- Nb11V11Ge2 (space group R-3m): ML-DFT-r2SCAN plasma frequency 2.4 eV